Estimates from a network trained on simulations for materials that may not exist (not simulated directly):

Cd7Al8K7SbP14 (space group P4/nmm) was studied in ML-r2SCAN and r2SCAN+rVV10, where its electronic dielectric constant equals 7.22. the GaAs1−xPx (x = 0.125)/AlxGa1−xAs (x = 0.25) interface, strained to Ge (001) was studied in ML-HSE06 with spin–orbit coupling (remark: this method failed a lab check), where its conduction band offset ΔE_c (positive if lower in GaAs0.875P0.125) equals 0.11 eV.